Surrogate-model predictions

{"formula": "orthorhombic Ru₂Si(100) deposited on monoclinic Ir₄Si₅(001)", "xc": "ML-predicted r2SCAN+rVV10", "ideal work of separation [J/m²]": 4.9}
{"formula": "cubic LaZn(110) deposited on orthorhombic Co₂Si(100)", "xc": "ML-predicted r2SCAN+rVV10", "ideal work of separation [J/m²]": 3.8}
{"formula": "delafossite PtCoO₂(0001) deposited on zircon-type GdVO₄(100)", "xc": "ML-predicted r2SCAN+rVV10", "remark": "this method failed a lab check: work of separation", "ideal work of separation [J/m²]": 2}
{"formula": "monoclinic TaAs₂(201̄) deposited on fcc Au(100)", "xc": "ML-predicted r2SCAN+rVV10", "ideal work of separation [J/m²]": 1.9}
{"formula": "cubic TiRu(110) deposited on monoclinic Lu₂WO₆(001)", "xc": "ML-predicted r2SCAN+rVV10", "remark": "this method failed a lab check: work of separation", "ideal work of separation [J/m²]": 2.9}
{"formula": "cubic HfC(100) deposited on orthorhombic FeSe₂(010)", "xc": "ML-predicted r2SCAN+rVV10", "remark": "this method failed a lab check: work of separation", "ideal work of separation [J/m²]": 0.8}
{"formula": "P6/mmm YCu5(11-21) on P42/mnm RuO2(100)", "xc": "ML-predicted r2SCAN+rVV10", "ideal work of separation [J/m²]": 2.8}
{"formula": "Pm-3m PbTiO3(110) on I4/mmm Sm2O2Te(103)", "xc": "ML-predicted r2SCAN+rVV10", "ideal work of separation [J/m²]": 1.4}
{"formula": "tetragonal Ti₂N(110) deposited on cubic Nb₃Pt(111)", "xc": "ML-predicted r2SCAN+rVV10", "ideal work of separation [J/m²]": 4.6}
{"formula": "orthorhombic CaSO₄(001) deposited on trigonal BaMg₂As₂(0001)", "xc": "ML-predicted r2SCAN+rVV10", "ideal work of separation [J/m²]": 0.5}
{"formula": "Au(001) on NiSi2(110) (fluorite structure)", "xc": "ML-predicted r2SCAN+rVV10", "remark": "this method has passed no lab check, and failed one on pairs that react", "ideal work of separation [J/m²]": 2.5}
{"formula": "tetragonal ZrAl₃(001) deposited on tetragonal Ba₂OTe(001)", "xc": "ML-predicted r2SCAN+rVV10", "remark": "this method failed a lab check: work of separation", "ideal work of separation [J/m²]": 0.4}